formula; space group; theory; DOS(EF) [per eV per atom]
La2NiAs2F; Cmcm; ML-r2SCAN+rVV10; 0.381